Surrogate-model predictions for possibly hypothetical materials (not calculations):

With ML-r2SCAN+rVV10, we obtain for the Sb(0001)/BaO-terminated BaSnO3(001) (cubic perovskite type) interface (remark: this method failed a lab check) an ideal work of separation of 0.35 J/m².
Calculations on the CoAl(110)/Mo-terminated SrMoO3(001) (cubic perovskite type) interface with ML-r2SCAN+rVV10 (remark: this method failed a lab check) yield an ideal work of separation of 2.23 J/m².
With ML-r2SCAN+rVV10, we obtain for the Pt3Sn(111)/Mo-terminated MoC(0001) (tungsten carbide type) interface (remark: this method failed a lab check) an ideal work of separation of 4.49 J/m².
With ML-r2SCAN+rVV10, we obtain for the Bi(0001)/LiYF4(112) (scheelite type) interface (remark: this method failed a lab check) an ideal work of separation of 0.20 J/m².
With ML-r2SCAN+rVV10, we obtain for the Sb(0001)/La2SiO5(100) (X1 oxyorthosilicate type) interface (remark: this method failed a lab check) an ideal work of separation of 0.38 J/m².
With ML-r2SCAN+rVV10, we obtain for the CuZn(110)/TiSi-terminated Ti5Si3(10−11) (Mn5Si3 type) interface (remark: this method failed a lab check) an ideal work of separation of 2.95 J/m².
With ML-r2SCAN+rVV10, we obtain for the In(101)/IrO2(110) (rutile type) interface (remark: this method failed a lab check) an ideal work of separation of 2.40 J/m².
Calculations on the TiN(001)/NbN(110) (rock salt type) interface with ML-r2SCAN+rVV10 (remark: this method failed a lab check) yield an ideal work of separation of 2.51 J/m².
Calculations on the Zr(0001)/TaN-terminated Ta2N(11−21) (ε-Fe2N type) interface with ML-r2SCAN+rVV10 (remark: this method failed a lab check) yield an ideal work of separation of 4.10 J/m².
Calculations on the Pd(111)/Ni2Si(100) (Co2Si type) interface with ML-r2SCAN+rVV10 (remark: this method failed a lab check) yield an ideal work of separation of 3.74 J/m².
With ML-r2SCAN+rVV10, we obtain for the Co(0001)/NbSi2(11−21) (C40 type) interface (remark: this method failed a lab check) an ideal work of separation of 4.06 J/m².
Calculations on the CuAu(101)/ZrSiO4(101) (zircon type) interface with ML-r2SCAN+rVV10 (remark: this method failed a lab check) yield an ideal work of separation of 0.98 J/m².